Q: What does ML-r²SCAN+rVV10 with HSE06 band edges give for H_{i} in Sc3TaGa3SbO14 [Cmcm] (remark: further charges may be stable)?
A: The transition level above valence band (+1/0) is 3.8 eV.

Task: estimate the ML-HSE result for O_{Se} in Cd3SeS2 [Fdd2] (remark: further charges may be stable).
Answer: transition level above valence band (+1/0) 0.0 eV

Task: estimate the ML-HSE result for S on P's site in Zn2Ge2As3P [C2] (remark: further charges may be stable).
Answer: transition level above valence band (+1/0) 1.2 eV

Q: What does ML-r²SCAN+rVV10 with HSE06 band edges give for La_{Ba} in barium magnesium arsenide (BaMg2As2) [P-3m1] (remark: further charges may be stable)?
A: The transition level above valence band (+1/0) is 1.7 eV.

Q: What does ML-HSE give for As on Si's site in SiB3 [Imma] (remark: further charges may be stable)?
A: The transition level above valence band (+1/0) is 1.9 eV.

Q: What does ML-HSE give for Pb vacancy in SrPbHgO2Cl2 [Cm] (remark: further charges may be stable)?
A: The transition level above valence band (+1/0) is 0.8 eV.

Task: estimate the ML-r²SCAN+rVV10 with HSE06 band edges result for Nb_{W} in ordered W0.5Mo0.5Se2 [P-3m1] (remark: further charges may be stable).
Answer: transition level above valence band (+1/0) 0.0 eV

Q: What does ML-HSE give for Ac_{Cd} in Cu2CdGeSe3S [Cm] (remark: further charges may be stable)?
A: The transition level above valence band (+1/0) is 1.0 eV.

Q: What does ML-HSE give for H_{i} in magnesium aluminum vanadium oxide (Mg30AlVO32) [P4/mmm] (remark: further charges may be stable)?
A: The transition level above valence band (+1/0) is 1.3 eV.

Task: estimate the ML-r²SCAN with HSE06 band edges result for W_{In} in indium sulfide (In2S3) [R-3c] (remark: further charges may be stable).
Answer: transition level above valence band (+1/0) 1.4 eV

Task: estimate the ML-HSE result for As_{S} in Ca2Bi2Te2S3 [P-3m1] (remark: further charges may be stable).
Answer: transition level above valence band (+1/0) 0.1 eV

Q: What does ML-HSE give for S vacancy in AgCd2GaS4 [I-42m] (remark: further charges may be stable)?
A: The transition level above valence band (+1/0) is 1.0 eV.

Task: estimate the ML-HSE result for Al_{As} in cadmium arsenide (CdAs2) [I4122] (remark: further charges may be stable).
Answer: transition level above valence band (+1/0) 0.4 eV

Q: What does ML-r²SCAN with HSE06 band edges give for Cl on O's site in Sr3GeO5 [P4/ncc] (remark: further charges may be stable)?
A: The transition level above valence band (+1/0) is 4.3 eV.

Q: What does ML-r²SCAN+rVV10 with HSE06 band edges give for Sr_{Rb} in Rb2TeSeS [Cc] (remark: further charges may be stable)?
A: The transition level above valence band (+1/0) is 1.5 eV.

Q: What does ML-HSE give for interstitial Al in InAl2As3 [Cc] (remark: further charges may be stable)?
A: The transition level above valence band (+1/0) is 2.0 eV.

Task: estimate the ML-r²SCAN with HSE06 band edges result for Ca_{i} in K2Ca2Hf2TeO6 [Pnma] (remark: further charges may be stable).
Answer: transition level above valence band (+1/0) 2.9 eV

Q: What does ML-HSE give for Sn vacancy in Cs6LiTl5Sn7 [P1] (remark: further charges may be stable)?
A: The transition level above valence band (+1/0) is 0.5 eV.

Task: estimate the ML-HSE result for F_{O} in rubidium lanthanum oxide (RbLaO2) [R-3m] (remark: further charges may be stable).
Answer: transition level above valence band (+1/0) 4.8 eV

Q: What does ML-HSE give for W on Lu's site in Lu2Sc4Si2WN10 [Pca21] (remark: further charges may be stable)?
A: The transition level above valence band (+1/0) is 0.9 eV.

Q: What does ML-r²SCAN with HSE06 band edges give for Se on O's site in InCrMo2O8 [P1] (remark: further charges may be stable)?
A: The transition level above valence band (+1/0) is 0.6 eV.

Task: estimate the ML-r²SCAN with HSE06 band edges result for H_{i} in zinc indium gallium oxide (ZnInGaO4) [R3m] (remark: further charges may be stable).
Answer: transition level above valence band (+1/0) 3.0 eV

Q: What does ML-HSE give for S_{Rb} in rubidium gadolinium sulfide (RbGdS4) [P4/nbm] (remark: further charges may be stable)?
A: The transition level above valence band (+1/0) is 0.3 eV.

Q: What does ML-HSE give for C_{N} in strontium vanadium nitride (Sr2VN3) [C2/c] (remark: further charges may be stable)?
A: The transition level above valence band (+1/0) is 0.4 eV.